Values estimated by a neural network for real and hypothetical materials.

Calculations on In₂Se₅ [C2/m, monoclinic] with ML-HSE06 yield an estimated fundamental gap including spin–orbit effects of 1.5 eV. Calculations on AuSr₂Sb [Amm2, orthorhombic] with ML-HSE06 yield an estimated fundamental gap including spin–orbit effects of 0.1 eV. With ML-HSE06, we obtain for TiRb₄SiSe₆ [Cm, monoclinic] an estimated fundamental gap including spin–orbit effects of 2.4 eV. Calculations on Ni₂Tl₂AgF₇ [I4/mmm, tetragonal] with ML-r2SCAN+U yield an estimated fundamental gap including spin–orbit effects of 3.3 eV. Calculations on MoCr₄Sc₂ [R3̄m, rhombohedral] with ML-r2SCAN yield an estimated fundamental gap including spin–orbit effects of 0.0 eV. Calculations on TlGdO₂Te [I4mm, tetragonal] with ML-r2SCAN yield an estimated fundamental gap including spin–orbit effects of 0.2 eV. With ML-r2SCAN, we obtain for Ni12RhPt3 [P4/mmm] an estimated fundamental gap including spin–orbit effects of 0.0 eV. With ML-HSE06, we obtain for C₁₈H₁₆Sb₂ [Fm3̄, cubic] an estimated fundamental gap including spin–orbit effects of 3.7 eV. Calculations on Al₂Pd₆P [P6̄2m, hexagonal] with ML-r2SCAN yield an estimated fundamental gap including spin–orbit effects of 0.0 eV. With ML-r2SCAN, we obtain for Tl₄Y₆Rb₂K₂F₃₇ [C2/m, monoclinic] an estimated fundamental gap including spin–orbit effects of 0.3 eV. With ML-HSE06, we obtain for NbLa₂LiN₄ [P2₁/m, monoclinic] an estimated fundamental gap including spin–orbit effects of 2.1 eV. Calculations on NaNd5Ho14Al7Ag7Se43 [P41] with ML-HSE06 (remark: 4f levels left out) yield an estimated fundamental gap including spin–orbit effects of 2.1 eV. Calculations on SnGa₄O [C2/c, monoclinic] with ML-r2SCAN yield an estimated fundamental gap including spin–orbit effects of 0.0 eV. Calculations on PtMo₇Co₅Al₁₄Sc₇ [Immm, orthorhombic] with ML-r2SCAN yield an estimated fundamental gap including spin–orbit effects of 0.0 eV. With ML-r2SCAN, we obtain for CrC₂ [Cmmm, orthorhombic] an estimated fundamental gap including spin–orbit effects of 0.0 eV. With ML-HSE06, we obtain for Gd2H2KN5O2 [P21/c] an estimated fundamental gap including spin–orbit effects of 4.2 eV.